# Approximate values from a learned model for possibly hypothetical materials

compound  symmetry  case  method  result
V$_{2}$Mg$_{8}$K$_{3}$CO$_{17}$  No. 8  at 300 K  ML-r2SCAN meta-GGA  isotopically pure lattice thermal conductivity 3.0 W/(m K)
TaAu$_{2}$CuTe$_{4}$  No. 112  -  ML-HSE06 hybrid DFT  estimated band gap 1.6 eV